Machine-learned estimates follow: all values approximate what the named method would give, and none is a calculation or measurement. Some random noise has been added.

Here the E_bind for neutral defects (energy released on pairing) for a vacancy of B next to Br on As's site in cubic BAs (F-43m) is given by ML-HSE06 as about 3.03 eV.
Property: separation energy per unit area (after relaxation, impurity kept on the side that minimizes the energy); system: the Ca(111)/Sc2O3(110) junction incorporating a sheet density of 1.2e15 aluminum atoms per cm² (remark: not checked against measurements); ML-r2SCAN value: 1.37 J/m^2.
We report the ML-HSE06 E$_{b}$ (positive = bound) for neutral defects for a defect pair of Cl on the O site and the Hf interstitial in cubic Sc$_{2}$O$_{3}$ (No. 206) as -1.04 eV.
The ML-r2SCAN functional places the work of separation (relaxed separated slabs minus the joined interface, per unit area, with the impurity on its preferred side) for the Mo(110)-on-LaAlO3(10-14) interface carrying nitrogen at 11.1 atoms per nm² (remark: not checked against measurements) at about 1.14 J/m^2.
Q: What is the ML-HSE06 pairing energy (neutral pair from neutral constituents, positive if bound) for a gold–cobalt defect pair (Au_Ge–Co_Ge) in germanium? A: 0.2 eV.
The ML-HSE06 data give the binding energy of the complex for neutral pair from neutral constituents (positive = bound) for the vacancy-oxygen pair (V_In–Oᵢ) in IGZO (#10, ordered alloy phase) as about 2.3 eV.
The value we adopt for the ML-HSE06 binding energy (positive if they attract) (between neutral defects) of the Y-Hf pair (Y_Si–Hf_i) in Si-I is 2.4 eV.
Here the pair binding energy for neutral defects (energy cost of separating the pair) for F(O)–Ru(i) in cubic Sc2O3 (Ia-3) is given by ML-HSE06 as -0.3 eV.
Our ML-r²SCAN+rVV10 estimate of the relaxed work of separation for the interface between Pt(001) and ZnO(10-10) containing 1.1e15 atoms/cm² of oxygen (remark: this method failed a lab check: a work of adhesion's change between two substrates) is 1.4 J/m^2.
